Surrogate-model predictions

Compound	System	Method	Remark	Transition level for +2/0 relative to the VBM [eV]
zinc-blende GaSb	single Zr atom replacing Ga and the V_Sb defect on neighbouring sites	estimated HSE06	shallow levels aren't counted	0.11